I4/m Ti4O5(101) contact on P4_2/nmc ZrO2(100)
functional: ML-r2SCAN+rVV10 with HSE06 band edges
remark: this method failed a lab check
n-type barrier height: 1.0 eV

P63/mmc Mg(0001) on R-3m Ba2NF(10-14)
functional: ML-r2SCAN+rVV10 with HSE06 band edges
remark: this method failed a lab check
n-type barrier height: 0.4 eV

I4/mmm Y2BiO2(001) on F-43m SiC(110)
functional: ML-r2SCAN+rVV10 with HSE06 band edges
remark: this method failed a lab check
n-type barrier height: 0.6 eV

Pm-3m LaMg(110) on Ia-3 In2O3(110)
functional: ML-r2SCAN+rVV10 with HSE06 band edges
remark: this method failed a lab check
n-type barrier height: -0.6 eV

I41md NbAs(001) on Fm-3m BaO(100)
functional: ML-r2SCAN+rVV10 with HSE06 band edges
remark: this method failed a lab check
n-type barrier height: 0.1 eV

Fm-3m HoS(100) contact on Fm-3m HoN(100)
functional: ML-r2SCAN+rVV10 with HSE06 band edges
remark: this method failed a lab check; 4f levels left out
n-type barrier height: -0.4 eV

C2/m CuAl(10-1) contact on P6_3/mmc MoS2(0001)
functional: ML-r2SCAN+rVV10 with HSE06 band edges
remark: this method failed a lab check
n-type barrier height: 0.5 eV

P6/mmm TaB2(10-11) contact on P6_3mc ZnO(11-20)
functional: ML-r2SCAN+rVV10 with HSE06 band edges
remark: this method failed a lab check
n-type barrier height: 0.0 eV

Fm-3m Ir(110) contact on P-4m2 CdZnTe2(112) [zincblende (110)]
functional: ML-r2SCAN+rVV10 with HSE06 band edges
remark: this method failed a lab check
n-type barrier height: 0.6 eV

Pnma NiGe(101) contact on I-42d ZnSiAs2(110)
functional: ML-r2SCAN+rVV10 with HSE06 band edges
remark: this method failed a lab check
n-type barrier height: 1.1 eV

Fm-3m VH2(111) contact on P4_2/mnm ZnF2(100)
functional: ML-r2SCAN+rVV10 with HSE06 band edges
remark: this method failed a lab check
n-type barrier height: 1.4 eV

Pnnm PtGe2(010) contact on F-43m GaP(100)
functional: ML-r2SCAN+rVV10 with HSE06 band edges
remark: this method failed a lab check
n-type barrier height: 1.4 eV

Im-3m Cr(100) contact on Fm-3m CdO(100)
functional: ML-r2SCAN+rVV10 with HSE06 band edges
remark: this method failed a lab check
n-type barrier height: -1.1 eV

Fd-3m NdMg2(110) contact on Cmc2_1 Ca3Ti2O7(100)
functional: ML-r2SCAN+rVV10 with HSE06 band edges
remark: this method failed a lab check; 4f levels left out
n-type barrier height: 0.2 eV

Im-3m K(110) on Fm-3m Na2O(111)
functional: ML-r2SCAN+rVV10 with HSE06 band edges
remark: this method failed a lab check
n-type barrier height: 0.9 eV

P-62m Pd2Si(10-10) contact on Immm Sr2PdO3(101)
functional: ML-r2SCAN+rVV10 with HSE06 band edges
remark: this method failed a lab check
n-type barrier height: 0.6 eV